These calculated values have been blurred a little, so none is exact

| formula | symmetry | system | functional | remark | result |
|---|---|---|---|---|---|
| alpha-Al2O3 | R-3c | complex of C replacing an Al atom and Zn on the Al site | approximate HSE06 | - | -1/-2 transition level relative to the CBM (downward) 3.07 eV |
| α-quartz SiO2 | - | first-neighbour pair formed by one Mg atom in place of a host Si atom and F occupying one O site | approximate HSE06 | F_O–Mg_Si(-3) may not be converged; at or just beyond a band edge in HSE06 | E_C − ε(-1/-3) 0.12 eV |
| monoclinic HfO2 | - | La substituting for Hf paired with the O vacancy | approximate HSE06 | - | E_C − ε(-1/-2) 0.09 eV |
| silicon | - | Zn_Si-F_i pair | approximate HSE06 | - | transition level below conduction band (+1/0) 1.19 eV |